Machine-learning estimates, not calculations

ML-r2SCAN+rVV10 predicts that cubic LaPt₂(111)/orthorhombic germanium selenide (100) (remark: this method failed a lab check: work of separation) has a work of separation W_sep of 1.73 J m-2.